Estimated by a model fitted to DFT

When Mg₂NF(001) on cubic GeTe(110) is calculated with ML-predicted r2SCAN+rVV10, the work of separation is 0.49 J/m².
We ran ML-predicted r2SCAN+rVV10 on Mg(0001) on MnPt(101) and found that its work of separation is 2.51 J/m².
We ran ML-predicted r2SCAN+rVV10 on AuZn(111) on LaRu₂(100) and found that its work of separation is 3.09 J/m².
When ZrSiO₄(100) on InVO₄(010) is calculated with ML-predicted r2SCAN+rVV10, the work of separation is 2.09 J/m².
When Pm-3m Sc3InN(100) on Fm-3m NaBr(100) is calculated with ML-predicted r2SCAN+rVV10 (remark: this method failed a lab check: work of separation), the work of separation is 0.46 J/m².
We ran ML-predicted r2SCAN+rVV10 on Sr₃SiO(100) on SrGd₂O₄(001) and found that its work of separation is 1.09 J/m².
When BeS(110) on MgMoO₄(010) is calculated with ML-predicted r2SCAN+rVV10, the work of separation is 0.69 J/m².
When Ru₅Si₃(110) on KBr(110) is calculated with ML-predicted r2SCAN+rVV10 (remark: this method failed a lab check: work of separation), the work of separation is 0.66 J/m².
We ran ML-predicted r2SCAN+rVV10 on Bi₂Al₄O₉(100) on MgAl₂O₄(110) and found that its work of separation is 1.17 J/m².
We ran ML-predicted r2SCAN+rVV10 on NiSi(011) on ZrNi₃(101̄0) and found that its work of separation is 4.04 J/m².
When the Ni(001)/Mo₂N(100) (anti-anatase type) interface is calculated with ML-predicted r2SCAN+rVV10 (remark: this method has passed no lab check, and failed one on pairs that react), the work of separation is 3.86 J/m².
When VNi₃(101) on TiRu(111) is calculated with ML-predicted r2SCAN+rVV10, the work of separation is 5.43 J/m².
When Pt(111) on SiO₂(101) (P4₁2₁2) is calculated with ML-predicted r2SCAN+rVV10 (remark: this method failed a lab check: work of separation), the work of separation is 1.75 J/m².
When the Sb(0001)/YB₂(101̄1) (aluminium diboride type) interface is calculated with ML-predicted r2SCAN+rVV10 (remark: this method has passed no lab check, and failed one on pairs that react), the work of separation is 1.2 J/m².
When RuO₂(110) on Ti₅Se₄(100) is calculated with ML-predicted r2SCAN+rVV10, the work of separation is 2.4 J/m².
We ran ML-predicted r2SCAN+rVV10 on Im-3m Mo(100) on P6222 NbSi2(10-10) and found that its work of separation is 4.96 J/m².